Surrogate-model predictions

[ML-estimated DFT-HSE06] monoclinic HfO2 (P21/c), Sc on Hf's site next to interstitial Cr: pair binding energy for neutral pair from neutral constituents (> 0 is attractive) = 3.75 eV
[ML-DFT-HSE06] wurtzite AlN (P63mc), Mn on Al's site next to interstitial C: pair binding energy for Mn_Al⁺ + C_i²⁺ -> (Mn_Al–C_i)³⁺ (> 0 is attractive) = 0.69 eV
[estimated DFT-HSE06] Si (elemental silicon), Cr_i-Si_i associate (remark: shallow levels aren't counted): (2+/+) double donor level above the valence band = 0.07 eV
[ML-estimated DFT-HSE06] theta-aluminium oxide, Ca_Al-Fe_i associate (remark: shallow levels aren't counted): (+/0) donor level above the valence band = 2.66 eV
[ML-predicted DFT-HSE06] alpha-quartz silicon(IV) oxide (P3_221, trigonal), S_O-C_i associate: pair binding energy for Fermi level at the conduction band minimum (> 0 is attractive) = 0.99 eV
[ML-predicted DFT-HSE06] ZnO (zinc monoxide), Be_Zn-H_i associate: pair binding energy for neutral pair from neutral constituents (> 0 is attractive) = 0.42 eV
[surrogate DFT-HSE06] AlAs (aluminium arsenide), C_As-F_As associate (remark: shallow levels aren't counted): (0/-) acceptor level above the valence band = 1.34 eV
[ML-predicted DFT-HSE06] GaN (gallium mononitride), Y_Ga-F_i associate: pair binding energy for Y_Ga⁰ + F_i⁺ -> (Y_Ga–F_i)⁺ (> 0 is attractive) = 0.55 eV